Estimated by a model fitted to DFT

formula & theory & remark & result \\
\hline
V$_2$AlC(0001) deposited on Gd$_3$NbO$_7$(100) & ML-estimated r2SCAN+rVV10 & this method failed a lab check: work of separation & work of separation (WoS) 1.97 J/m^2 \\
P4/mbm Hf3Ge2(100) on Pmmn Cu3Sn(100) & ML-estimated r2SCAN+rVV10 & - & work of separation (WoS) 2.84 J/m^2 \\
C2/m Hf2Te(001) on P-62m Pd2Ge(11-21) & ML-estimated r2SCAN+rVV10 & - & work of separation (WoS) 1.84 J/m^2 \\
Be(0001) in contact with Al-terminated Ti$_2$AlC(0001) & ML-estimated r2SCAN+rVV10 & this method has passed no lab check, and failed one on pairs that react & interfacial cleavage energy 2.48 J/m^2 \\
TbMg(100) deposited on Ag$_2$O(100) & ML-estimated r2SCAN+rVV10 & this method failed a lab check: work of separation & work of separation (WoS) 4.74 J/m^2 \\
Pm-3m LaPd3(100) on P63/mmc Ru(0001) & ML-estimated r2SCAN+rVV10 & - & work of separation (WoS) 3.66 J/m^2 \\
Pd(110) deposited on Ga(001) & ML-estimated r2SCAN+rVV10 & - & work of separation (WoS) 4.06 J/m^2 \\
TiSi$_2$(010) (Fddd) deposited on Mo$_5$Ge$_3$(110) & ML-estimated r2SCAN+rVV10 & - & work of separation (WoS) 3.47 J/m^2 \\
ZnSiAs$_2$(100) deposited on Rb$_2$PtC$_2$(10$\bar{1}$0) & ML-estimated r2SCAN+rVV10 & - & work of separation (WoS) 0.31 J/m^2 \\
Pd(111) in contact with TaSi$_2$(10$\bar{1}$1) & ML-estimated r2SCAN+rVV10 & this method has passed no lab check, and failed one on pairs that react & interfacial cleavage energy 4.27 J/m^2 \\
NbIr(110) deposited on NiAl(110) & ML-estimated r2SCAN+rVV10 & - & work of separation (WoS) 4.36 J/m^2 \\
Pnma Ni3B(010) on P42/mnm TaO2(100) & ML-estimated r2SCAN+rVV10 & - & work of separation (WoS) 2.41 J/m^2 \\
Cmcm YSi(001) on Fddd TiGe2(010) & ML-estimated r2SCAN+rVV10 & - & work of separation (WoS) 1.77 J/m^2 \\
LaSn$_3$(111) deposited on Ta$_2$AlC(0001) & ML-estimated r2SCAN+rVV10 & - & work of separation (WoS) 3.22 J/m^2 \\
Pa-3 CuS2(100) on I-42d ZnSnP2(100) & ML-estimated r2SCAN+rVV10 & this method failed a lab check: work of separation & work of separation (WoS) 0.66 J/m^2 \\
rhombohedral LaAlO$_3$(10$\bar{1}$4) deposited on CaMoO$_4$(001) & ML-estimated r2SCAN+rVV10 & - & work of separation (WoS) 1.02 J/m^2 \\
P63/mmc Lu(10-10) on Cmcm CaTi2O4(021) & ML-estimated r2SCAN+rVV10 & - & work of separation (WoS) 3.37 J/m^2 \\
P63/mmc Sr(10-10) on Fm-3m Pd(110) & ML-estimated r2SCAN+rVV10 & - & work of separation (WoS) 3.43 J/m^2 \\
PtCoO$_2$(01$\bar{1}$2) deposited on Cu$_3$Ge(100) & ML-estimated r2SCAN+rVV10 & - & work of separation (WoS) 1.95 J/m^2 \\
I4/m Ti5Te4(100) on Pm-3m TmTl(110) & ML-estimated r2SCAN+rVV10 & - & work of separation (WoS) 1.15 J/m^2 \\
AlAs(110) deposited on Ga$_2$AsP(112) [zincblende (110)] & ML-estimated r2SCAN+rVV10 & - & work of separation (WoS) 1.98 J/m^2 \\
V$_3$Sn(111) deposited on Ba$_2$PbO$_4$(112) & ML-estimated r2SCAN+rVV10 & this method failed a lab check: work of separation & work of separation (WoS) 3.38 J/m^2 \\
monoclinic Ir₄Si₅ (100) on a rhombohedral BaSnF₆ (112̄0) substrate & ML-estimated r2SCAN+rVV10 & this method failed a lab check: work of separation & work of separation (WoS) 0.45 J/m^2 \\
Cd(0001) in contact with CeO$_2$(111) & ML-estimated r2SCAN+rVV10 & this method failed a lab check: a work of adhesion's change between two substrates & interfacial cleavage energy 0.79 J/m^2 \\
Y$_2$BiO$_2$(001) deposited on Th(110) & ML-estimated r2SCAN+rVV10 & - & work of separation (WoS) 2.29 J/m^2 \\
Fm-3m RbCl(110) on Fm-3m NaCl(110) & ML-estimated r2SCAN+rVV10 & - & work of separation (WoS) 0.29 J/m^2 \\
Ca(001) in contact with HfSi$_2$(101) & ML-estimated r2SCAN+rVV10 & this method has passed no lab check, and failed one on pairs that react & interfacial cleavage energy 1.85 J/m^2 \\
Be(0001) in contact with Ta$_2$O$_5$(100) & ML-estimated r2SCAN+rVV10 & this method failed a lab check: a work of adhesion's change between two substrates & interfacial cleavage energy 0.81 J/m^2 \\
KSmS$_2$(0001) deposited on Ge$_2$As$_2$Te$_5$(0001) & ML-estimated r2SCAN+rVV10 & - & work of separation (WoS) 0.29 J/m^2 \\
RuAl(110) deposited on Tl(10$\bar{1}$1) & ML-estimated r2SCAN+rVV10 & - & work of separation (WoS) 2.08 J/m^2 \\
MgAu(111) deposited on LaMg$_2$(111) & ML-estimated r2SCAN+rVV10 & - & work of separation (WoS) 2.29 J/m^2 \\
TaN(10$\bar{1}$0) (P$\bar{6}$m2) deposited on Ra(110) & ML-estimated r2SCAN+rVV10 & - & work of separation (WoS) 1.56 J/m^2 \\